Sr7In3Sn7B (space group P-6m2) by ML-r2SCAN -> Poisson's ratio ν 0.25